# Approximate values from a learned model for materials that may not exist (not first-principles results)

crystal  space group  system  theory  remark  formation energy for EF in the middle of the band gap [eV]
NbS3  No. 14  point defect As_S, defect formation energy minimized over growth conditions  ML-r2SCAN+rVV10 with HSE06 band edges  further charges may be stable  0.86
BaMg2As2  No. 164  point defect Se_As, defect formation energy minimized over growth conditions  ML-r2SCAN+rVV10 with HSE06 band edges  further charges may be stable  -0.11